# Machine-learning estimates for possibly hypothetical materials

Q: What does ML-r2SCAN+rVV10 with HSE06 band edges give for a KF(100)/Gd2Ti2O7(100) stack (remark: 4f levels left out)?
A: The valence band discontinuity ΔEv (positive if higher in the film) is -2.54 eV.

Task: estimate the ML-HSE06 result for rhombohedral Mg2Sc4SiGeO12 (R3).
Answer: predicted band gap Eg 5.98 eV

Task: estimate the ML-r2SCAN+rVV10 with HSE06 band edges result for HfSe2 monolayer/NbS2 (remark: this method failed a lab check).
Answer: electron injection barrier 1.19 eV

Q: What does an ML model of a learned potential give for glassy SiAlLaOx (Si:Al:La = 37:37:26)?
A: The density is 3.68 g/cm3.

Q: What does ML-r2SCAN give for the Ta–CdSe(10-10) interface?
A: The areal energy density of the interface is 0.24 J/m^2.

Q: What does ML-r2SCAN+rVV10 give for Cu and Hg on each other's sites in Cu2HgGeTe4 (I-42m) (charge: 0)?
A: The swap energy ΔE_swap for two nearby atoms is 0.19 eV.

Q: What does ML-r2SCAN with HSE06 band edges give for Zr on the Y site (Zr_Y) in monoclinic YCuSe2 (C2/m) (remark: further charges may be stable)?
A: The (1+/0) thermodynamic transition level above the valence band edge is 1.31 eV.

Task: estimate the ML-r2SCAN result for triclinic Rb4CoNi3O13 (P-1).
Answer: predicted band gap Eg 0.71 eV